Surrogate-model predictions

Formula & System & Theory & Association energy ((Nb_Hf-Ti_Hf)⁰ formed from Nb_Hf⁺ + Ti_Hf⁻, > 0 is attractive) [eV] \\
\hline
baddeleyite-type HfO₂ & pair made of niobium on the hafnium site and titanium on the hafnium site (Nb_Hf–Ti_Hf) & ML-hybrid DFT (HSE06) & 0.34 \\